amorphous Sn59As32Ge9 oxide by ML-r²SCAN+rVV10 (remark: a learned potential made the glass) → density ρ 5.56 g/cm^3
Mg3Cu8Ag [P3m1], (11-20) surface by ML-r²SCAN → surface energy σ 1.42 J/m2
MgCr3O(CO4)3 [P2_1/m] by ML-r²SCAN+U → heat of formation -1.88 eV per atom
Mn8Ga17O34 [P21/c] by ML-r²SCAN+rVV10 → compression modulus 179 GPa
junction between AlP and AlSb (substrate: In0.125Ga0.875As(001)) by ML-HSE06 with spin–orbit coupling (remark: this method failed a lab check) → CBO (AlSb − AlP) 0.35 eV
W (110)/YAlO3 (010) by ML-r²SCAN+rVV10 with HSE06 band edges → electron Schottky barrier 3.55 eV
CuCaSnGeSiAs5 [P1] by ML-r²SCAN+rVV10 → estimated VBM–CBM gap 0.32 eV
crystalline IrPt in contact with ZrO2, interfacial oxygen 4.5 nm⁻² by ML-r²SCAN (remark: a learned potential made the glass; this method failed a lab check) → EWF 5.79 eV
amorphous As49Te51 by ML-r²SCAN+D3 (remark: a learned potential made the glass) → energy of formation 0.12 eV per atom
As51Sb10Se39 glass by ML-HSE06 (remark: a learned potential made the glass) → estimated electronic band gap ignoring tail states 1.86 eV
CsCl-type ThTe (111)/orthorhombic Sr2Ge (001) contact by ML-r²SCAN+rVV10 with HSE06 band edges (remark: this method failed a lab check) → electron Schottky barrier 0.32 eV
junction between In0.625Ga0.375As and In0.125Ga0.875As0.3125Sb0.6875 (substrate: InP(001)) by ML-HSE06 with spin–orbit coupling (remark: this method failed a lab check) → VBO (In0.625Ga0.375As − In0.125Ga0.875As0.3125Sb0.6875) -0.60 eV
PtZnAu(110) surface [F-43m] by ML-r²SCAN → work function Φ 4.90 eV
Th2BeSn8N4(001) surface [P4/nmm] by ML-r²SCAN → work function Φ 4.35 eV
Co7B3(21-30) surface [P6_3mc] by ML-BEEF-vdW, on RPBE's structures → energy of adsorption Ead of nitrogen at the BEEF-vdW level -0.75 eV
SrYRu2Si2 [P4mm] by ML-r²SCAN → estimated VBM–CBM gap 0.00 eV